Hf4Sn2CN (P-3m1), neutral N vacancy, N-rich; ML-DFT (r2SCAN); formation energy: 3.7 eV
Y2PtSi (Amm2), neutral Y vacancy, Y-rich; ML-DFT (r2SCAN); formation energy: 3.7 eV